These calculated values have been blurred a little, so none is exact

When Sr replacing a Hf atom beside substitutional F on the O sublattice in monoclinic HfO2 [P21/c] is calculated with approximate HSE06 (remark: the host may rearrange around F_O–Sr_Hf(+1); the host may rearrange around Sr_Hf(0)), the binding energy (positive if they attract) (F_O(+1) + Sr_Hf(0) → F_O–Sr_Hf(+1)) is 0.63 eV.

When a vanadium substitutional on silicon complexed with a carbon antisite on the silicon site in 4H-SiC is calculated with approximate HSE06 hybrid DFT, the binding energy for neutral defects (positive = bound) is 0.29 eV.